Estimates for ideal, clean interfaces

1. Cu2SnTe3(101)/Bi4Se3(0001) stack: ML-predicted r2SCAN+rVV10 interfacial work of separation 0.5 J m⁻²
2. Cd(0001) on SiC(10−10) (4H structure): ML-predicted r2SCAN+rVV10 (remark: this method failed its lab check) interfacial work of separation 1.8 J m⁻²
3. LaRu2(111)/ScPt3(100) stack: ML-predicted r2SCAN+rVV10 interfacial work of separation 3.4 J m⁻²
4. P42/mnm RuO2(101) on P63/mmc Sr(10-11): ML-predicted r2SCAN+rVV10 interfacial work of separation 2.9 J m⁻²
5. LaTe(100)/Li2CN2(101) stack: ML-predicted r2SCAN+rVV10 (remark: this method failed a lab check: work of separation) interfacial work of separation 0.6 J m⁻²
6. Cu3TaS4(110)/cubic GaN(110) stack: ML-predicted r2SCAN+rVV10 interfacial work of separation 1.1 J m⁻²
7. I41md NbAs(001) on Fd-3m LaRh2(100): ML-predicted r2SCAN+rVV10 interfacial work of separation 3.8 J m⁻²
8. P63/mmc AuSn(10-10) on I4/mmm ZrH2(101): ML-predicted r2SCAN+rVV10 interfacial work of separation 1.5 J m⁻²
9. Cu(111)/KLaS2(10-11) stack: ML-predicted r2SCAN+rVV10 (remark: this method failed a lab check: work of separation) interfacial work of separation 0.9 J m⁻²
10. BaPd(010)/PdAs2(110) stack: ML-predicted r2SCAN+rVV10 interfacial work of separation 1.6 J m⁻²
11. V5Si3(101)/Ti2InN(0001) stack: ML-predicted r2SCAN+rVV10 interfacial work of separation 4.5 J m⁻²
12. Na(110)/LaPt2(111) stack: ML-predicted r2SCAN+rVV10 interfacial work of separation 1.2 J m⁻²
13. interface between Pt3Sn(111) and Ti-terminated CaTiO3(010): ML-predicted r2SCAN+rVV10 (remark: this method failed a lab check: a work of adhesion's change between two substrates) interfacial work of separation 1.3 J m⁻²
14. Cr5B3(112)/YGe(010) stack: ML-predicted r2SCAN+rVV10 interfacial work of separation 3.4 J m⁻²
15. Ho(0001)/Pt3Si(110) stack: ML-predicted r2SCAN+rVV10 interfacial work of separation 4.4 J m⁻²
16. R-3m PtCoO2(0001) on P42/mbc SeO2(100): ML-predicted r2SCAN+rVV10 (remark: this method failed a lab check: work of separation) interfacial work of separation 2.5 J m⁻²
17. PtTe2(0001)/V3Sb(100) stack: ML-predicted r2SCAN+rVV10 interfacial work of separation 2 J m⁻²
18. Hf3Te2(001)/CdP2(100) stack: ML-predicted r2SCAN+rVV10 (remark: this method failed a lab check: work of separation) interfacial work of separation 0.4 J m⁻²
19. Ni(100)/Ta5Si3(211) stack: ML-predicted r2SCAN+rVV10 interfacial work of separation 4.8 J m⁻²
20. CoSi2(110)/TaIr3(110) stack: ML-predicted r2SCAN+rVV10 interfacial work of separation 5.1 J m⁻²
21. MnO2(110)/CdZnTe2(112) [zincblende (110)] stack: ML-predicted r2SCAN+rVV10 interfacial work of separation 1 J m⁻²
22. Au(001) on SrO(110) (rock salt structure): ML-predicted r2SCAN+rVV10 (remark: this method failed a lab check: a work of adhesion's change between two substrates) interfacial work of separation 1.2 J m⁻²
23. PdCoO2(0001)/YZn(100) stack: ML-predicted r2SCAN+rVV10 interfacial work of separation 6.2 J m⁻²
24. BaMoO4(001)/Ca2SnO4(010) stack: ML-predicted r2SCAN+rVV10 interfacial work of separation 0.9 J m⁻²